Machine-learning estimates, not calculations

estimated r²SCAN+rVV10 predicts that P4/mmm FePt(001) on C2/c CaGa4O7(110) (remark: this method failed a lab check: work of separation) has a work of separation per unit area of 2.03 J m-2.
estimated r²SCAN+rVV10 gives a hexagonal TaSi<sub>2</sub>(10-10)/cubic CdTe(110) junction (remark: this method failed a lab check: work of separation) a work of separation per unit area of 1.42 J m-2.
estimated r²SCAN+rVV10 predicts that an orthorhombic Pt<sub>3</sub>Ge<sub>2</sub>(001)/hexagonal Li<sub>3</sub>P(0001) junction (remark: this method failed a lab check: work of separation) has a work of separation per unit area of 1.17 J m-2.
estimated r²SCAN+rVV10 gives a hexagonal Ni<sub>3</sub>N(0001)/tetragonal Cu<sub>2</sub>WS<sub>4</sub>(001) junction (remark: this method failed a lab check: work of separation) a work of separation per unit area of 1.71 J m-2.
estimated r²SCAN+rVV10 gives a monoclinic ZrTe<sub>3</sub>(001)/C49 ZrSi<sub>2</sub>(021) junction a work of separation per unit area of 0.64 J m-2.
estimated r²SCAN+rVV10 predicts that an orthorhombic Ir<sub>2</sub>Si(001)/orthorhombic PtGe(001) junction has a work of separation per unit area of 3.12 J m-2.
estimated r²SCAN+rVV10 gives a cubic YZn(110)/rhombohedral KTbS<sub>2</sub>(10-14) junction (remark: this method failed a lab check: work of separation) a work of separation per unit area of 1.32 J m-2.
estimated r²SCAN+rVV10 predicts that a tetragonal CdSnAs<sub>2</sub>(110)/monoclinic As<sub>2</sub>Se<sub>3</sub>(010) junction has a work of separation per unit area of 0.37 J m-2.
estimated r²SCAN+rVV10 predicts that P-3m1 Ag2F(01-11) on I-42m Cu2CdSiTe4(001) (remark: this method failed a lab check: work of separation) has a work of separation per unit area of 0.79 J m-2.
estimated r²SCAN+rVV10 gives a tetragonal Hf<sub>3</sub>Ge<sub>2</sub>(110)/FeB-type ZrGe(001) junction a work of separation per unit area of 2.84 J m-2.
estimated r²SCAN+rVV10 gives a WC-type ZrTe(10-10)/stannite Cu<sub>2</sub>CdSnTe<sub>4</sub>(101) junction (remark: this method failed a lab check: work of separation) a work of separation per unit area of 0.33 J m-2.
estimated r²SCAN+rVV10 gives P42/mnm V8N(110) on R-3m RbLuS2(10-14) (remark: this method failed a lab check: work of separation) a work of separation per unit area of 1.31 J m-2.